Crystal, Space group, Method, Result
Ti2Nb2Te8MoW, R-3, ML-DFT-r2SCAN, least unscreened plasma energy over polarisations 1.1 eV
Cs9Cu7Ni7Te2Pd, R3m, ML-r2SCAN shifted to the HSE06 gap + spin-orbit coupling, birefringence at long wavelengths 0.20
intermetallic Pd6AgZn, P4/mmm, ML-DFT-r2SCAN, cohesive energy with spin-orbit coupling 3.8 eV/atom
AgGaHfO4, I-4, ML-DFT-r2SCAN, r2SCAN gap without the coupling 2.2 eV
Mn7Fe22O40, Cm, ML-r2SCAN+U, lead of parallel spins over the best other order -168 meV per magnetic atom
Ca4As2Te, I-42d, ML-r2SCAN+rVV10 and r2SCAN, largest shear thickness coupling k2 2 %
SmNi3Al4O12, Im-3, ML-r2SCAN + spin-orbit coupling, conduction spin splitting 0 meV
LaAu2Si, Cmcm, ML-DFT-r2SCAN, interband ε2 (0.5 eV) 36